Predictions of a model fitted to DFT for materials that may not exist (not first-principles results)

amorphous Ti51Zr25Nb12B12 by ML-r2SCAN (remark: a learned potential made the glass) -> density 5.66 g/cm3
Al0.875Ga0.125As0.625Sb0.375/AlP, strained to InP (001) by ML-HSE06+SOC (remark: this method failed a lab check) -> conduction band offset ΔEc (positive if lower in the first layer) -0.62 eV